Approximate values: calculated results with some random noise added.

Applied to Al on Ga's site next to C on N's site in wurtzite GaN (P63mc) (remark: the host may rearrange around C_N(+3)), approximate hybrid DFT (HSE06) gives the Eb (Fermi energy at the valence band edge, positive = bound) as about -0.37 eV.
The entry for Ca on Al's site next to Si on Al's site in α-Al2O3 (R-3c) (remark: some electrons of Ca_Al–Si_Al(-4) may be the host's own; the host may rearrange around Ca_Al–Si_Al(-4); some electrons of Si_Al(-3) may be the host's own) records the approximate hybrid DFT (HSE06) Eb (Fermi energy at the conduction band edge, positive = bound) as -0.66 eV.
Evaluating the Eb (Fermi energy at mid-gap, positive = bound) for substitutional N paired with substitutional Zn (N_Si–Zn_Si) in diamond cubic Si (Fd-3m) with approximate hybrid DFT (HSE06) gives 2.5 eV.
When Se on S's site next to W on Mo's site in 2H-MoS2 (P63/mmc) is treated with approximate hybrid DFT (HSE06), the Eb (Fermi energy at the valence band edge, positive = bound) is -0.34 eV.
Approximate PBE0 puts the Eb ((V_Si–H_i)^{-3} formed from V_Si^{-2} + H_i^{-1}, positive = bound) for a vacancy of Si next to interstitial H in alpha-quartz SiO2 (P3221) (remark: v_Si–H_i(-3) may not be converged; the host may rearrange around v_Si(-2)) at about 5.97 eV.
The Eb ((Mg_Hf–Si_Hf)^{0} formed from Mg_Hf^{-1} + Si_Hf^{+1}, positive = bound) obtained with approximate hybrid DFT (HSE06) for a Mg atom occupying a Hf lattice site paired with a Si atom occupying a Hf lattice site (Mg_Hf–Si_Hf) in monoclinic ordered Hf0.5Zr0.5O2 (Pc, ordered arrangement of the alloy atoms) (remark: the host may rearrange around Mg_Hf–Si_Hf(0)) is 1.9 eV.
For a Sc atom occupying a Hf lattice site paired with a Sr atom occupying a Hf lattice site (Sc_Hf–Sr_Hf) in monoclinic ordered Hf0.5Zr0.5O2 (Pc, ordered arrangement of the alloy atoms), we find the approximate hybrid DFT (HSE06) Eb ((Sc_Hf–Sr_Hf)^{0} formed from Sc_Hf^{0} + Sr_Hf^{0}, positive = bound) to be 0.6 eV.
Approximate PBE0 | Mg on Al's site next to Mg on Al's site in theta-Al2O3 (C2/m) | Eb ((Mg_Al–Mg_Al)^{0} formed from Mg_Al^{0} + Mg_Al^{0}, positive = bound) | -0.05 eV
For an Al monovacancy paired with a H interstitial defect (V_Al–H_i) in wurtzite AlN (P63mc) (remark: v_Al can rearrange into a lower defect), the Eb ((V_Al–H_i)^{-1} formed from V_Al^{-2} + H_i^{+1}, positive = bound) expected from approximate DFT (r2SCAN) is about 4.41 eV.
For the Eb (Fermi energy at the conduction band edge, positive = bound) of a Sb atom occupying a Ge lattice site paired with a Sb atom occupying a Ge lattice site (Sb_Ge–Sb_Ge) in argutite (GeO2), approximate hybrid DFT (HSE06) yields -0.1 eV.
Note that the approximate PBE0 Eb ((La_Hf–Sr_Hf)^{-3} formed from La_Hf^{-1} + Sr_Hf^{-2}, positive = bound) for a La atom occupying a Hf lattice site paired with a Sr atom occupying a Hf lattice site (La_Hf–Sr_Hf) in monoclinic ordered Hf0.5Zr0.5O2 (Pc, ordered arrangement of the alloy atoms) is about -0.66 eV.
